Predictions of a model fitted to DFT (not calculations):

[ML-r2SCAN meta-GGA] Lu2Ti2O5Se2 (I4/mmm): Debye temperature = 367 K
[ML-r2SCAN meta-GGA] Ca4Y2Si3Ag6 (P-1): Debye temperature = 273 K
[ML-r2SCAN meta-GGA] YMgSi2 (I41/amd): Debye temperature = 492 K
[ML-r2SCAN meta-GGA] Hf3Al2In7 (R-3m): Debye temperature = 247 K
[ML-r²SCAN+rVV10] MnIn3Ta2Se2 (P-4m2): Debye temperature = 243 K
[ML-r2SCAN meta-GGA] GdCu2AlGe (P4/nmm): Debye temperature = 371 K
[ML-r2SCAN meta-GGA] RbNp3Te6H (C2/m): Debye temperature = 135 K
[ML-r2SCAN meta-GGA] Zr5Cu3 (I4/mcm): Debye temperature = 240 K
[ML-r2SCAN meta-GGA] C5Zn (Cmmm): Debye temperature = 765 K
[ML-r2SCAN meta-GGA] HfZn2In (P4/mmm): Debye temperature = 328 K
[ML-r²SCAN+rVV10] Sn2CuLaS4 (P2/m): Debye temperature = 254 K
[ML-r2SCAN meta-GGA] V6InSn (Pm-3): Debye temperature = 399 K
[ML-r2SCAN meta-GGA] Mg2GeN2 (P42/mbc): Debye temperature = 633 K
[ML-r2SCAN meta-GGA] Na8N2S (I41md): Debye temperature = 351 K
[ML-r2SCAN meta-GGA] BaSb2O4 (P63/mcm): Debye temperature = 199 K
[ML-r2SCAN meta-GGA] La2RhGe6 (P-3m1): Debye temperature = 303 K